A fitted model's guesses (not calculations)

ML-r²SCAN run on Cs2BeSiS4 (space group #82), at a temperature of 300 K finished: κ_lat = 1.44 W/mK
ML-r²SCAN run on CdBeS2 (space group #122), at a temperature of 300 K finished: κ_lat = 8.8 W/mK
ML-r²SCAN run on Mg2MnF6 (space group P42/mnm), at 300 K finished: κ_lat = 9.7 W/mK
ML-r²SCAN+U+rVV10 run on Zn6FeGaO9 (space group #194), at a temperature of 300 K finished: κ_lat = 22.6 W/mK
ML-r²SCAN+rVV10 run on GaAsSe (space group #62), at a temperature of 300 K finished: κ_lat = 8.2 W/mK
ML-r²SCAN+U run on ThVZnFe2O7 (space group #111), at a temperature of 300 K finished: κ_lat = 4.1 W/mK
ML-r²SCAN run on Ag2WO4 (space group C2/c), at 300 K finished: κ_lat = 1.21 W/mK
ML-r²SCAN run on BaY2TiO6 (space group #62), at a temperature of 300 K finished: κ_lat = 3.47 W/mK
ML-r²SCAN+rVV10 run on Mg2GaSbSe5 (space group #36), at a temperature of 300 K finished: κ_lat = 1.43 W/mK
ML-r²SCAN run on Sr2LaScO5 (space group #1), at a temperature of 300 K finished: κ_lat = 2.22 W/mK
ML-r²SCAN+rVV10 run on K2CdTeS (space group #156), at a temperature of 300 K finished: κ_lat = 1.12 W/mK
ML-r²SCAN+rVV10 run on CdI2 (space group #15), at a temperature of 300 K finished: κ_lat = 0.47 W/mK
ML-r²SCAN+U run on Li2AgF6 (space group P42/mnm), at 300 K finished: κ_lat = 2.76 W/mK
ML-r²SCAN+rVV10 run on PdAl2S4 (space group I-42m), at 300 K finished: κ_lat = 13.4 W/mK
ML-r²SCAN run on NaSmP4O12 (space group P21/c), at 300 K finished: κ_lat = 1.75 W/mK
ML-r²SCAN run on BaMg2In4Se2O13 (space group #62), at a temperature of 300 K finished: κ_lat = 2.06 W/mK
ML-r²SCAN+U run on MoAl2O6 (space group #139), at a temperature of 300 K finished: κ_lat = 9.5 W/mK
ML-r²SCAN+U run on BaSF6 (space group #5), at a temperature of 300 K finished: κ_lat = 0.98 W/mK
ML-r²SCAN run on BaPtSeO6 (space group P312), at 300 K finished: κ_lat = 8.8 W/mK
ML-r²SCAN+rVV10 run on SrAgBiSe3 (space group #10), at a temperature of 300 K finished: κ_lat = 0.93 W/mK
ML-r²SCAN run on RaSrZn2F8 (space group #2), at a temperature of 300 K finished: κ_lat = 1.08 W/mK
ML-r²SCAN run on Ba2RhNbO6 (space group P21/c), at 300 K finished: κ_lat = 4.7 W/mK
ML-r²SCAN run on KBa3BiO6 (space group #167), at a temperature of 300 K finished: κ_lat = 2.70 W/mK
ML-r²SCAN run on Cs3TaNb2Tl6O12 (space group #2), at a temperature of 300 K finished: κ_lat = 0.55 W/mK
ML-r²SCAN+U+rVV10 run on BaCrSn2F8 (space group #2), at a temperature of 300 K finished: κ_lat = 1.19 W/mK
ML-r²SCAN run on TlGa26As27 (space group #216), at a temperature of 300 K finished: κ_lat = 20.1 W/mK
ML-r²SCAN run on La2AuInS5 (space group #36), at a temperature of 300 K finished: κ_lat = 0.96 W/mK
ML-r²SCAN+U run on Li4Ti17Co4O40 (space group #15), at a temperature of 300 K finished: κ_lat = 4.8 W/mK
ML-r²SCAN+rVV10 run on Ni(SeCN)2 (space group #2), at a temperature of 300 K finished: κ_lat = 4.1 W/mK
ML-r²SCAN+rVV10 run on POF3 (space group #14), at a temperature of 300 K finished: κ_lat = 1.26 W/mK
ML-r²SCAN run on KAsTe (space group #166), at a temperature of 300 K finished: κ_lat = 0.78 W/mK
ML-r²SCAN+rVV10 run on Sr3CaTe4 (space group Cmmm), at 300 K finished: κ_lat = 7.2 W/mK